Within ML-r2SCAN+rVV10 with HSE06 band edges, R-3c Ga2O3(01-12) on I23 Bi12GeO20(100) is found to have a band offset VBM(Ga2O3) − VBM(Bi12GeO20) of -0.85 eV.
cubic Mn2Ge (#225) was studied in ML-DFT (r2SCAN) (remark: without LO-TO splitting), where its ω_max(Γ) equals 223 cm⁻¹.
CoSi on c-BN(001) was studied in ML-DFT (r2SCAN), where its interface energy per unit area equals 4.41 J/m2.
Within ML-DFT (r2SCAN), cubic InCu4Lu (#216) is found to have an estimated energy band gap of 0.00 eV.
Within ML-r2SCAN with HSE06 band edges, a F-on-Al antisite defect in triclinic Sn2Al3F17 (#2) (optimal growth conditions for forming the defect) (remark: further charges may be stable) is found to have a defect formation energy E^f for a mid-gap Fermi level of 5.10 eV.
monoclinic ZnTi8C4 (#8) was studied in ML-DFT (r2SCAN), where its plasma frequency ω_p equals 2.19 eV.
tetragonal PNi12Ge3 (#123) was studied in ML-DFT (r2SCAN), where its plasma frequency ω_p equals 2.16 eV.
Within ML-r2SCAN+rVV10, orthorhombic CuSm2RbS4 (#63) is found to have an electron effective mass m* of 0.65 mₑ.